Surrogate-model predictions for possibly hypothetical materials (not simulated directly).

When P4/nmm HfSiS(001) on Pcca BiGaO3(010) is calculated with ML-r²SCAN+rVV10 with HSE06 band edges (remark: this method failed a lab check), the n-type Schottky barrier is 2.10 eV. When R-3c Zr3O(10-11) on Fm-3m LiBr(110), fit 2 is calculated with ML-r²SCAN+rVV10 with HSE06 band edges (remark: this method failed a lab check), the n-type Schottky barrier is 1.71 eV. When the TaAs (103)/SrIn2P2 (0001) interface is calculated with ML-r²SCAN+rVV10 with HSE06 band edges (remark: this method failed a lab check), the n-type Schottky barrier is 0.87 eV. When the Ag2F (01-11)/BeTe (110) interface is calculated with ML-r²SCAN+rVV10 with HSE06 band edges (remark: this method failed a lab check), the n-type Schottky barrier is 1.86 eV. When the PdSi (111)/SnO2 (101) interface is calculated with ML-r²SCAN+rVV10 with HSE06 band edges (remark: this method failed a lab check), the n-type Schottky barrier is -0.11 eV. When P4/mmm Ba2Nb5O9(001) on Pnma CaSnO3(001) is calculated with ML-r²SCAN+rVV10 with HSE06 band edges (remark: this method failed a lab check), the n-type Schottky barrier is 0.35 eV. We ran ML-r²SCAN+rVV10 with HSE06 band edges on the PrHg (100)/SnO (001) interface (remark: this method failed a lab check; 4f levels left out) and found that its n-type Schottky barrier is -0.18 eV. When the Ti2AlC (0001)/Bi2Te3 (0001) interface is calculated with ML-r²SCAN+rVV10 with HSE06 band edges (remark: this method failed a lab check), the n-type Schottky barrier is -0.70 eV. We ran ML-r²SCAN+rVV10 with HSE06 band edges on the Nb21S8 (100)/SnO2 (101) interface (remark: this method failed a lab check) and found that its n-type Schottky barrier is -0.28 eV. When the Nb3Pt (100)/HgF2 (100) interface is calculated with ML-r²SCAN+rVV10 with HSE06 band edges (remark: this method failed a lab check), the n-type Schottky barrier is -0.14 eV. We ran ML-r²SCAN+rVV10 with HSE06 band edges on P-3m1 Ag2F(10-10) on P-3m1 MgCl2(0001) (remark: this method failed a lab check) and found that its n-type Schottky barrier is 2.35 eV. When Pm-3m TmIn3(100) on R-3m Ba2NF(10-14) is calculated with ML-r²SCAN+rVV10 with HSE06 band edges (remark: this method failed a lab check; 4f levels left out), the n-type Schottky barrier is 0.12 eV.